Ca12MgSi9Ge3Pt3 in No. 65 by ML-r²SCAN → predicted energy band gap 0.0 eV
P-3m1 CaCd2P2(0001) on R-3m YOF(0001) by ML-r2SCAN+rVV10 with HSE06 band edges → valence-band edge of CaCd2P2 above that of YOF 3.9 eV
Bi0.68Te0.32O1.66 glass by ML-r²SCAN (remark: a learned potential made the glass) → static relative permittivity 27
MgSb2O6(001) [P42/mnm] with an InPO4(011) [Cmcm] overlayer by ML-r2SCAN+rVV10 with HSE06 band edges → valence-band edge of InPO4 above that of MgSb2O6 -0.3 eV
Br solute in hcp Co at 600 K by ML-r²SCAN → segregation free energy at grain boundaries (ΔF_seg) -1.1 eV
In(101) bonded to La2SiO5(100) by ML-r2SCAN+rVV10 (remark: this method failed a lab check) → interfacial cleavage energy 0.8 J/m²
MgCd3Te4 in P-43m by ML-r2SCAN+rVV10, quasi-harmonic to first order → average linear CTE at 300 K (r2SCAN) 5 ppm/K
Mn5Te5Se2S3 in No. 12 by ML-r²SCAN → bulk modulus B0 28 GPa
V5Tb4 in No. 55, neutral v_V center, V-rich growth conditions by ML-r²SCAN → formation enthalpy 1.2 eV
CrMn2YRb2Te6 in No. 63 by ML-G0W0 with spin-orbit coupling → predicted energy band gap 1.3 eV
GaAs/In0.6875Al0.3125As0.875Sb0.125 on a (001) In0.25Ga0.75As substrate by ML-HSE06+SOC (remark: this method failed a lab check) → valence-band edge of GaAs above that of In0.6875Al0.3125As0.875Sb0.125 -0.1 eV
MnCaSrP in No. 139 by ML-r2SCAN+rVV10 → modulus of rigidity 22 GPa
WIr in P4/nmm, (101) surface by ML-GGA-PBEsol → work function φ 4.8 eV
4H-SiC with an a-Nb0.9Ti0.1O2.45 overlayer by ML-r2SCAN with hybrid band edges (remark: a learned potential made the glass; this method failed a lab check) → conduction-band edge of Nb0.9Ti0.1O2.45 above that of 4H-SiC -0.2 eV
GaP(100) [F-43m] covered by PrMg(100) [Pm-3m] by ML-r2SCAN+rVV10 (remark: this method failed a lab check) → work of separation (WoS) 2.9 J/m²
SnTiTb2La4O12 in No. 73 by ML-r2SCAN+U → mh* 3 mₑ
Ca2ZnSi2O7 in C2/c, Li on Zn's site by ML-DD-RSH-CAM (remark: further charges may be stable) → (0/-1) thermodynamic transition level above the valence band edge 2.5 eV
Be7Ti3Si2 in No. 5, (20-1) surface by ML-r²SCAN → surface energy σ 2.3 J/m²
IrLa2O6 in No. 136 by ML-r2SCAN and HSE06 → static dielectric constant 23
Bi2Sr2Ba2B in No. 139 by ML-r2SCAN+rVV10 → bulk modulus B0 29 GPa
Ca2SiO4(100) [Pnma] covered by Na2Te(110) [Fm-3m] by ML-r2SCAN+rVV10 (remark: this method failed a lab check) → work of separation (WoS) 0.8 J/m²
IrAuTe4 in No. 9 by ML-r²SCAN → modulus of rigidity 31 GPa
Al(001) bonded to Na2O(110) by ML-r2SCAN+rVV10 with HSE06 band edges → Schottky barrier Φn 0.0 eV
Ba2CrCO3F5 in No. 14 by ML-r2SCAN+U → mh* 33 mₑ
MoAl/a-Al2O3 interface by ML-r²SCAN (remark: a learned potential made the glass; this method failed a lab check) → effective workfunction Φ_eff 3.8 eV
Sc3BiS6 in No. 15, Zn_Sc center by ML-r2SCAN+rVV10 with HSE06 band edges (remark: further charges may be stable) → (0/-1) thermodynamic transition level above the valence band edge 0.1 eV
Gd4CaO7 in No. 12 by ML-r²SCAN → static dielectric constant 23
TlBICl in No. 160 by ML-r2SCAN+rVV10 → electron band mass 0.4 mₑ
CrSr2TeO8 in No. 82, neutral V_O center, O-rich growth conditions by ML-r²SCAN → formation enthalpy 1.8 eV
LiOH(001) [P4/nmm] covered by TiW(100) [Fd-3m] [bcc (100)] by ML-r2SCAN+rVV10 (remark: this method failed a lab check) → work of separation (WoS) 0.7 J/m²
thorium nitride chloride in No. 129 by ML-r2SCAN+rVV10 (remark: without LO-TO splitting) → highest optical phonon frequency at Γ 598 cm⁻¹
Fe2VO4 in No. 71, (121) surface by ML-r²SCAN → work function φ 4.3 eV